Values estimated by a neural network for real and hypothetical materials (not first-principles results):

Within ML-r2SCAN+rVV10, amorphous S88O12 oxide (remark: a learned potential made the glass) is found to have a tensile modulus of 40.7 GPa. amorphous Te0.52Sn0.48O2 was studied in ML-r2SCAN+rVV10 (remark: a learned potential made the glass), where its tensile modulus equals 68 GPa. Within ML-r2SCAN+rVV10, amorphous Ge20Si23Te50Se7 (remark: a learned potential made the glass) is found to have a tensile modulus of 22.0 GPa. Within ML-r2SCAN+rVV10, amorphous In0.59Lu0.41O1.5 (remark: a learned potential made the glass) is found to have a tensile modulus of 110 GPa. amorphous Ga89Sr11 oxide was studied in ML-r2SCAN+rVV10 (remark: a learned potential made the glass), where its tensile modulus equals 102 GPa. Within ML-r2SCAN+rVV10, amorphous In0.42Ga0.33Si0.25O1.625 (remark: a learned potential made the glass) is found to have a tensile modulus of 96 GPa. Within ML-r2SCAN+rVV10, amorphous B8H19Zr73 (ρ = 1.908 g/cm³) (remark: a learned potential made the glass) is found to have a tensile modulus of 77 GPa. amorphous B78H22 at 2.469 g/cm³ was studied in ML-r2SCAN+rVV10 (remark: a learned potential made the glass), where its tensile modulus equals 402 GPa.